Machine-learning estimates, not calculations

rhombohedral Bi3Se4(0001) on a hexagonal TaS2(0001) substrate was studied in ML-estimated r2SCAN+rVV10, where its work of separation equals 0.3 J/m².
Within ML-estimated r2SCAN+rVV10, tetragonal SnO(001) on a rhombohedral NaHoS2(10-14) substrate is found to have a work of separation of 0.44 J/m².
Within ML-estimated r2SCAN+rVV10, face-centered cubic Au(111) on a hexagonal Nb4AlC3(0001) substrate is found to have a work of separation of 3.52 J/m².
Within ML-estimated r2SCAN+rVV10, hexagonal Be(10-11) on a tetragonal Ga2AsP(112) [zincblende (110)] substrate (remark: this method failed a lab check: work of separation) is found to have a work of separation of 1.41 J/m².
Within ML-estimated r2SCAN+rVV10, cubic CuCl(110) on an orthorhombic BaAu2P4(001) substrate is found to have a work of separation of 0.77 J/m².
face-centered cubic Rh(110) on a trigonal MgBr2(0001) substrate was studied in ML-estimated r2SCAN+rVV10 (remark: this method failed a lab check: work of separation), where its work of separation equals 0.48 J/m².
P4/mmm CoPt(001) on Ia-3 Pr2O3(110) was studied in ML-estimated r2SCAN+rVV10 (remark: this method failed a lab check: work of separation), where its work of separation equals 2.02 J/m².
Cu3Au-type NbIr3(110) on a hexagonal Hf5Si3(10-10) substrate was studied in ML-estimated r2SCAN+rVV10, where its work of separation equals 6.01 J/m².